Estimates from a network trained on simulations (not simulated directly).

Q: What does ML-HSE06 hybrid DFT give for Li<sub>2</sub>MgAgH<sub>4</sub> in I-42m?
A: The predicted E<sub>gap</sub> is 0.0 eV.

Task: estimate the ML-HSE06 hybrid DFT result for YCuOSe in P21.
Answer: predicted E<sub>gap</sub> 2.4 eV